Output of a DFT surrogate.

| compound | space group | functional | predicted direct-gap volume deformation potential a_V [eV] |
|---|---|---|---|
| triclinic CoGaCr4O8 | P1 | ML-r2SCAN | -0.30 |